According to ML-r2SCAN, U$_3$NiN (space group Cmcm, no. 63) has an incompressibility of 122 GPa.

At the ML-r2SCAN level, a neutral Ni vacancy in MgNiSn2 (space group Cmcm) (Ni-rich) shows an E$_{form}$ of 0.7 eV.